Surrogate-model predictions

P4/mmm BaNb4O6(100) on Pm-3m YPt3(100) | ML-r2SCAN+rVV10 | work of separation 4.06 J/m²
Pm-3m YbHg(110) on P-4m2 CdZnTe2(100) [zincblende (110)] | ML-r2SCAN+rVV10 (remark: this method failed a lab check: work of separation) | work of separation 1.25 J/m²